Task: estimate the ML-r²SCAN with HSE06 band edges result for fluorine on the oxygen site in tetragonal VScO4 (I41/amd, #141) (in the growth limit that most favours this defect) (remark: further charges may be stable).
Answer: defect formation enthalpy with the Fermi energy at midgap 0.03 eV

Q: What does an ML model of the study of a defect (r²SCAN, against HSE06's band edges) give for lithium on the calcium site in monoclinic Ga2CaO4 (remark: further charges may be stable)?
A: The ΔEf of the defect at midgap under optimal growth conditions for its formation is 1.46 eV.